Ca2Al2Hf2O9 (Pbcn), La on Ca's site, in the growth that favours it most
functional: ML-r2SCAN with HSE06 band edges
remark: further charges may be stable
E_f(q = +1, E_F = E_VBM): -4.5 eV

monoclinic Bi3Cs23Br2O6 (C2/c), O_Cs, in the growth that favours it most
functional: ML-r2SCAN with HSE06 band edges
remark: further charges may be stable
E_f(q = +1, E_F = E_VBM): 1.6 eV

cubic ordered Cd0.25Zn0.75S (P-43m), Zn_S, in the growth that favours it most
functional: ML-r2SCAN with HSE06 band edges
remark: further charges may be stable
E_f(q = +1, E_F = E_VBM): 1.2 eV

tetragonal magnesium boronitride (P4/mmm), S_N, in the growth that favours it most
functional: ML-r2SCAN with HSE06 band edges
remark: further charges may be stable
E_f(q = +1, E_F = E_VBM): 0.3 eV

monoclinic BaGaLuO3F2 (C2/m), V_F, in the growth that favours it most
functional: ML-r2SCAN with HSE06 band edges
remark: further charges may be stable
E_f(q = +1, E_F = E_VBM): -3.1 eV

trigonal mercury(II) sulfide (P3221), Br_S, in the growth that favours it most
functional: ML-r2SCAN+rVV10 with HSE06 band edges
remark: further charges may be stable
E_f(q = +1, E_F = E_VBM): -0.5 eV

cubic ordered Mg0.75Hg0.25Te (P-43m), H_i, in the growth that favours it most
functional: ML-r2SCAN+rVV10 with HSE06 band edges
remark: further charges may be stable
E_f(q = +1, E_F = E_VBM): 0.6 eV

wurtzite-stannite CdCu2SiSe4, H_i, in the growth that favours it most
functional: ML-r2SCAN with HSE06 band edges
remark: further charges may be stable
E_f(q = +1, E_F = E_VBM): 1.1 eV

monoclinic monocalcium silicate (P21/c), Sb_Si, in the growth that favours it most
functional: ML-r2SCAN with HSE06 band edges
remark: further charges may be stable
E_f(q = +1, E_F = E_VBM): -1.7 eV

monoclinic ordered AgInSe1.5S0.5 (C2), Br_Se, in the growth that favours it most
functional: ML-r2SCAN+rVV10 with HSE06 band edges
remark: further charges may be stable
E_f(q = +1, E_F = E_VBM): -0.1 eV

trigonal MgCa2BaSi2O8 (P-3), Al_Si, in the growth that favours it most
functional: ML-r2SCAN with HSE06 band edges
remark: further charges may be stable
E_f(q = +1, E_F = E_VBM): 1.8 eV

cubic trisodium niobate (I-43m), Nb_i, in the growth that favours it most
functional: ML-r2SCAN with HSE06 band edges
remark: further charges may be stable
E_f(q = +1, E_F = E_VBM): 0.2 eV

monoclinic SrTeSe2 (Pm), Br_Se, in the growth that favours it most
functional: ML-r2SCAN+rVV10 with HSE06 band edges
remark: further charges may be stable
E_f(q = +1, E_F = E_VBM): 0.2 eV

tetragonal MoBeTeO6 (P-421m), Be_Te, in the growth that favours it most
functional: ML-r2SCAN+rVV10 with HSE06 band edges
remark: further charges may be stable
E_f(q = +1, E_F = E_VBM): 2.5 eV

orthorhombic Pd3Cs2Se4 (Fddd), Br_Se, in the growth that favours it most
functional: ML-r2SCAN+rVV10 with HSE06 band edges
remark: further charges may be stable
E_f(q = +1, E_F = E_VBM): 0.7 eV

Ag3TaS4 (P-43m), Ru on Ta's site, in the growth that favours it most
functional: ML-r2SCAN+rVV10 with HSE06 band edges
remark: further charges may be stable
E_f(q = +1, E_F = E_VBM): 1.5 eV